Surrogate-model predictions

With ML-predicted HSE06, we obtain for a nearest-neighbor pair of a Na atom at an interstitial site and a Mn interstitial in monoclinic ZrO2 a pair binding energy for a Fermi level at mid-gap of -0.11 eV.
Calculations on the F_Te-I_Te complex in zinc-blende CdTe (F-43m) with ML-predicted HSE06 yield an energy gain upon F_Te(+1) + I_Te(+1) → F_Te–I_Te(+2) of -0.02 eV.
Calculations on a complex of F replacing a N atom and interstitial Li in wurtzite GaN with ML-predicted HSE06 yield a stabilization energy of the pair in F_N(0) + Li_i(+1) → F_N–Li_i(+1) of 0.44 eV.
Calculations on the I_O-K_Sc complex in C-type Sc2O3 with ML-HSE06 yield a binding energy at E_F = mid-gap of 1.21 eV.